{"formula": "Ni4ZnC2S", "sg": "P-421m", "xc": "ML-r2SCAN", "interband ε2 (1.5 eV)": 19}